Values estimated by a neural network for possibly hypothetical materials (not first-principles results):

a-Ge31Te59Se10 / ML-r2SCAN+rVV10 (remark: a learned potential made the glass) / energy of formation from the elements: 0.03 eV/atom
a-Sc0.57Al0.43O0.766N0.49 / ML-DFT-r2SCAN (remark: a learned potential made the glass) / form. energy: -2.56 eV/atom
Ti2BaSe5 (I4/mmm) / ML-DFT-r2SCAN / bulk modulus B_0: 47.2 GPa
a-Si0.48Sc0.37Al0.15O1.16N0.387 / ML-DFT-r2SCAN (remark: a learned potential made the glass) / form. energy: -2.71 eV/atom
Sr8SeN4O (P2/m) / ML-DFT-r2SCAN / formation energy: -1.21 eV/atom
Ga3InO6 (P-1), interstitial H (H_i) / an ML model of the study of a defect (r2SCAN, against HSE06's band edges) (remark: further charges may be stable) / ΔH_f of the defect at E_F = E_VBM + E_g/2 in its most favorable growth limit: -0.32 eV
HfS2 (R-3m), Gd on Hf's site / ML-DFT-HSE06 (remark: further charges may be stable; 4f levels left out) / ε(−/0) − E_v: 0.00 eV
a-Ge39As17S24Se20 / ML-DFT-r2SCAN (remark: a learned potential made the glass) / dielectric constant κ (static): 14.6
BiPtMg (F-43m), paired Bi-on-Mg and Mg-on-Bi antisites, charge: 0 / ML-DFT-r2SCAN / site-exchange energy for two neighboring atoms: 1.44 eV
La2OF4 (C2/c) / ML-DFT-r2SCAN / ε(0): 13.5
vacancy-ordered double perovskite Cs2ZrCl6 (100) on top of orthorhombic CsPbBr3 (010), fit 2 / ML-r2SCAN+rVV10 with HSE06 band edges / band offset VBM(Cs2ZrCl6) − VBM(CsPbBr3): -1.92 eV
CoMn2N (R3m) / ML-DFT-r2SCAN / unscreened plasma frequency: 2.59 eV
film of CoAl on Si (111), with O segregation / ML-DFT-r2SCAN / interface energy per unit area: -0.49 J m⁻²
Al2Ba3Sb4 (Pnma) / ML-r2SCAN+rVV10 / hole mass: 0.55 m_e
interface of BaGe0.75Zr0.25O3 with LaScO3, (001) orientation, at the in-plane lattice constant of SrTiO3 / an ML model of a dielectric-dependent hybrid + spin-orbit coupling (remark: this method failed a lab check) / band offset VBM(BaZr0.25Ge0.75O3) − VBM(LaScO3): -0.23 eV
Zn2PSiN4 (Pna2_1) / ML-DFT-HSE06 / predicted band gap: 3.45 eV